Surrogate-model predictions

| formula | functional | remark | W_sep [J m⁻²] |
|---|---|---|---|
| Pt3Sn(111)/BeAl2O4(101) (olivine type) | ML-estimated r²SCAN+rVV10 | this method failed a lab check: a work of adhesion's change between two substrates | 1.31 |